| Compound | Space group | Case | Method | E$_{surf}$ [J m⁻²] |
|---|---|---|---|---|
| Sr$_{4}$RhFeO$_{3}$N | #129 | (110)-oriented surface | ML-DFT-LDA | 0.89 |
| copper palladium oxide Cu$_{2}$Pd$_{3}$O$_{5}$ | #84 | (101)-oriented surface | ML-r2SCAN meta-GGA | 1.31 |
| Fe-Sc-Ru compound FeSc$_{6}$Ru$_{7}$ | #148 | (0001)-oriented surface | ML-r2SCAN meta-GGA | 2.16 |
| barium nickel silicide Ba$_{2}$Ni$_{2}$Si | #139 | (110)-oriented surface | ML-r2SCAN meta-GGA | 0.47 |